These calculated values have been blurred a little, so none is exact.

Approximate dielectric-dependent hybrid + SOC | Ba0.5Sr0.5TiO3/SrSnO3, (001) orientation, at the in-plane lattice constant of SrSnO3 (remark: this method failed a lab check: barrier for electrons) | conduction-band edge of SrSnO3 above that of Ba0.5Sr0.5TiO3 | 0.2 eV
For Si0.59375Ge0.40625/Ge, (001) orientation, at the in-plane lattice constant of Si0.25Ge0.75, the conduction-band edge of Ge above that of Si0.59375Ge0.40625 expected from approximate HSE06 + SOC is 0.54 eV.
With the approximate HSE06 + SOC functional, the conduction-band edge of Al0.875Ga0.125N above that of In0.375Al0.625N for In0.375Al0.625N/Al0.875Ga0.125N, (0001) orientation, at the in-plane lattice constant of GaN works out to 1.5 eV.
Note that the approximate dielectric-dependent hybrid + SOC conduction-band edge of KTa0.75Sb0.25O3 above that of Ba0.5Ca0.5SnO3 for Ba0.5Ca0.5SnO3/KTa0.75Sb0.25O3, (001) orientation, at the in-plane lattice constant of KTa0.75Sb0.25O3 (remark: this method failed a lab check: barrier for electrons) is 0.06 eV.
The approximate HSE06 + SOC data give the conduction-band edge of Al0.875Ga0.125N above that of Al0.3125Ga0.6875N for Al0.3125Ga0.6875N/Al0.875Ga0.125N, (0001) orientation, at the in-plane lattice constant of GaN as 0.70 eV.
For reference, the approximate HSE06 + SOC conduction-band edge of Al0.125Ga0.875As above that of Al0.75Ga0.25As for Al0.75Ga0.25As/Al0.125Ga0.875As, (001) orientation, at the in-plane lattice constant of GaAs is 0.09 eV.
This section concerns In0.1875Al0.8125P/AlP0.875Sb0.125 on GaAs(001), whose conduction-band edge of AlP0.875Sb0.125 above that of In0.1875Al0.8125P in approximate HSE06 + SOC is about -0.07 eV.
Using approximate HSE06 + SOC, we find that the conduction-band edge of Si0.25Ge0.75 above that of Si0.4375Ge0.5625 for Si0.4375Ge0.5625/Si0.25Ge0.75, (001) orientation, at the in-plane lattice constant of Si0.25Ge0.75 is 0.16 eV.
